# Estimates from a network trained on simulations for known or invented materials (not calculations)

According to ML-r2SCAN+rVV10, P63/mmc Nb2AlC(0001) on P21/c As2Se3(010) (remark: this method failed a lab check) has a work of separation of 3.05 J/m².
At the ML-r2SCAN with HSE06 band edges level, the TiZn3/Ge (111) interface (remark: this method failed a lab check) shows an electron barrier of 0.48 eV.
According to ML-r2SCAN meta-GGA, a pair of Al_Ga and Ga_Al antisite defects in Al5GaO9 [Cmc21, No. 36] (charge: 0) has an energy to exchange two nearby atoms of 0.05 eV.
According to ML-r2SCAN+D3, glassy As12Ge11Te72S5 (remark: a learned potential made the glass) has a formation energy of 0.08 eV/atom.
At the ML-r2SCAN meta-GGA level, Ca2Ni6AlSi [R-3] shows a predicted band gap of 0.00 eV.
According to ML-r2SCAN+D3, amorphous Si35Te42Se23 (remark: a learned potential made the glass) has a formation energy of -0.12 eV/atom.
At the ML-r2SCAN meta-GGA level, ordered Sc2Ga2.5In0.5 [P4/m, No. 83] shows a shear modulus of 52 GPa.
At the ML-r2SCAN with hybrid band edges level, amorphous Hf0.7Nb0.3O2.15 on Si3Ge (remark: a learned potential made the glass; this method failed a lab check) shows an electron barrier of 0.95 eV.
According to ML-r2SCAN meta-GGA, the point defect V_Ag^0 in Ag5GaO8Si2 [P-4, No. 81] (Ag-rich growth conditions) has a formation energy of 0.73 eV.
According to ML-r2SCAN meta-GGA, Cl48Ir7MnZn8 [R-3, No. 148] has a predicted band gap of 0.00 eV.
According to ML-r2SCAN with HSE06 band edges, Pd5B2 on InAlAs2(001) (remark: this method failed a lab check) has an electron barrier of 0.67 eV.
According to ML-r2SCAN+rVV10 with HSE06 band edges, the Nb2CS2–WS2 monolayer interface (remark: this method failed a lab check) has an electron barrier of 1.76 eV.